| Crystal | Method | Remark | Elastic modulus (E) [GPa] |
|---|---|---|---|
| glassy B2O3-MgO-Al2O3-SiO2 (molar ratio 39.2:35.4:14.6:10.8) | ML-r2SCAN+rVV10 | a learned potential made the glass | 71 |